Approximate values from a learned model for known or invented materials (not first-principles results).

Compound & Symmetry & System & Theory & E_vac − E_VBM [eV] \\
\hline
NiGeO2 & P1 & (01-1) face, from the bulk band edges & ML-DFT-HSE06 & 5.61 \\
CaCO3 & Pnma & (001) face, from the bulk band edges & ML-DFT-r2SCAN & 5.92 \\
Na8CuAg2P4Au & P-1 & (001) face, from the bulk band edges & ML-r²SCAN+rVV10 & 2.71 \\
BaCO3 & Pnma & (100) face, from the bulk band edges & ML-DFT-HSE06 & 6.79 \\
LiYGaPN4 & I-4 & (001) face, from the bulk band edges & ML-DFT-r2SCAN & 4.82 \\
CdIn2SiAs4 & I-42m & (001) surface, from the bulk band edges & ML-r²SCAN+rVV10 & 4.79 \\
KPdPSe4 & I4/mcm & (111) face, from the bulk band edges & ML-r²SCAN+rVV10 & 5.23 \\
KAlO2 & R-3m & (01-12) face, from the bulk band edges & ML-DFT-HSE06 & 4.50 \\
Mo3Se2S20 & P1 & (010) face, from the bulk band edges & ML-DFT-HSE06 & 5.98 \\
BeSe & F-43m & (110) surface, from the bulk band edges & ML-DFT-r2SCAN & 6.15 \\
Ge4SiS6 & Cc & (21-1) face, from the bulk band edges & ML-DFT-r2SCAN & 5.63 \\
MnAlF5 & Immm & (011) face, from the bulk band edges & ML-DFT-HSE06 & 8.31 \\
GdMg2Np2CuO11 & Cmmm & (010) face, from the bulk band edges & ML-DFT-HSE06 & 7.63 \\
Bi2O3 & Cc & (010) face, from the bulk band edges & ML-DFT-r2SCAN & 5.40 \\
La3FeGaTe7 & P63 & (10-10) surface, from the bulk band edges & ML-DFT-r2SCAN & 4.78 \\
Bi2Ni5Al4O14 & P-1 & (001) face, from the bulk band edges & ML-DFT-HSE06 & 5.11 \\
Sr2SiO4 & C2/c & (110) surface, from the bulk band edges & ML-DFT-r2SCAN & 5.36 \\
NH4MnF3 & Pnma & (100) surface, from the bulk band edges & ML-DFT-HSE06 & 6.38 \\
K2CaV2O7 & P-421m & (100) surface, from the bulk band edges & ML-DFT-HSE06 & 6.88 \\
Bi2CrO6 & C2/c & (20-1) face, from the bulk band edges & ML-DFT-r2SCAN & 6.81 \\
Mg7Zn5O12 & P4/mmm & (111) surface, from the bulk band edges & ML-DFT-HSE06 & 5.55 \\
AgLaF4 & I41/amd & (110) face, from the bulk band edges & ML-DFT-r2SCAN & 6.35 \\
Na2WO4 & Fddd & (101) face, from the bulk band edges & ML-DFT-HSE06 & 6.96 \\
Ba3V4S13 & C2/c & (20-1) surface, from the bulk band edges & ML-DFT-HSE06 & 6.09 \\